U4Se2As [I-42d] was studied in ML-DFT (r2SCAN), where its formation energy equals -1.06 eV/atom.